Estimates, from a fitted model

For each compound: ML-estimated linear expansion coefficient [ppm/°C]; ML-estimated atomic volume [Å³]; ML-estimated Debye characteristic temperature [kelvins]
FeNi2.97Pd0.03: 11.5 11.20 460
Mn0.97Mg0.018Sc0.002Ca0.01SiO3: 9.6 11.51 560
TiH3NO5: 23.2 10.16 350
Co0.85Cr2O4Zn0.15: 7.3 10.32 580
Ca5P3O12.89H0.89F0.09Sb0.0032Cl0.0368: 13.2 12.41 530
In12DySb3P10: 5.6 27.2 250
Pd1.86Mn0.14Si: 14.2 14.27 290
Ba2CdN2 (I4/mmm): 14.3 23.8 220